## 4H-SiC (000-1)–HfMo2 interface
ML-r2SCAN with HSE06 band edges results
remark: this method failed a lab check
electron barrier: 1.55 eV

## francium calcium magnesium hydride Fr4CaMg2H10 [P21]
ML-r²SCAN results
formation energy: -0.35 eV per atom

## amorphous Nb1O1.52N0.65 on monolayer WS2
ML-r2SCAN with hybrid band edges results
remark: a learned potential made the glass; this method failed a lab check
electron barrier: -0.31 eV

## Bi2SmO4Br [P4/mmm]
ML-r²SCAN results
remark: 4f levels left out
predicted band gap: 1.77 eV

## a-As-Se-Ge (34 at.% Se and 26 at.% Ge, balance As)
ML-r2SCAN with HSE06's shift results
remark: a learned potential made the glass; this method failed a lab check
predicted Tauc gap: 1.02 eV

## hexagonal WSe2 (0001)/rhombohedral Pt2Te3 (0001)
ML-r2SCAN+rVV10 results
remark: this method failed a lab check
work of separation: 0.35 J/m²

## (011)-oriented BaCr3As3O12 surface [Imma], from the bulk band edges
ML-r²SCAN results
ionization energy: 5.18 eV

## film of Ga3Al on a-HfO2
ML-r²SCAN results
remark: a learned potential made the glass; this method failed a lab check
effective work function: 3.68 eV